Surrogate-model predictions

1. polar orthorhombic hafnia in Pca2_1, no. 29, C–Nb defect pair (C(O)–Nb(Hf)): surrogate DFT-HSE06 (remark: shallow levels aren't counted) transition level above valence band (-2/-3) 5.07 eV